A fitted model's guesses (not first-principles results).

According to ML-HSE06 + spin-orbit coupling, the junction between Al$_{0.5}$In$_{0.5}$As and AlSb$_{0.5}$P$_{0.5}$ grown on InP(001) (remark: this method failed a lab check) has a CBM of AlP$_{0.5}$Sb$_{0.5}$ relative to In$_{0.5}$Al$_{0.5}$As of 0.1 eV.
At the ML-r2SCAN level, the (011) facet of Fe$_{4}$Sb$_{2}$Pd$_{13}$Pb (No. 71) shows an electron work function of 4.5 eV.
At the ML-r2SCAN level, CrPd12Ga3 (P4/mmm) shows a bulk elastic modulus of 173 GPa.
At the ML-r²SCAN+rVV10 level, C$_{18}$H$_{10}$Br$_{2}$N$_{2}$ (No. 14) shows an average electron effective mass of 4 m₀.